Estimates, from a fitted model

# ML-estimated fundamental gap [eV]; ML-estimated modulus of compression [GPa]; ML-estimated H_V [GPa]
Cs2P2Pd0.97Rh0.03Se6: 1.51, 14.4, 1.25
CaZnSeO: 3.46, 70, 3.08
Pb0.4Sn0.6Se0.7Te0.3: 0.18, 46.2, 0.56
Sr0.12Mg1.88V2O7 (P-1): 2.84, 81, 6.1
SbTiSe3: 0.50, 43.1, 1.79
ZrTeS: 0.68, 35.1, 1.57
Hg3Te1.4S0.6I2: 2.03, 21.7, 0.56
In2Fe0.95Ni0.05Se4: 1.17, 36.6, 2.22
ordered ZnTe0.5S0.5: 2.54, 67, 1.86
Y1.9Fe0.1O3: 4.15, 150, 9.0
Ba3V2Se8: 1.01, 32.1, 1.93
HgCl1.64Br0.36: 3.95, 15.8, 0.328
Zn1.348Cd0.337In2.21S5: 2.80, 60, 2.60
Na0.4Li0.6NbC2O7: 3.91, 39.6, 3.68
Sn0.16Ca0.84Se (Fm-3m): 2.38, 52, 2.39
Cs2TiTl2Se4: 1.85, 17.5, 1.11